Ag2CrF6 in P42/mnm / ML-r²SCAN+U / estimated VBM–CBM gap 0.00 eV
amorphous arsenic-antimony-selenium-sulfur (12 at.% As, 11 at.% Sb, 35 at.% Se and 42 at.% S) / an ML model of a learned potential / mass per unit volume 3.65 g/cc
amorphous B62Al21Si17 oxynitride with 17% N / ML-r²SCAN+rVV10 (remark: a learned potential made the glass) / formation energy per atom -2.39 eV per atom
orthorhombic W₃Sc₂Li₂TeO₁₆ in Cmm2, orthorhombic, neutral missing O atom, O-rich / ML-r2SCAN / defect formation energy 1.77 eV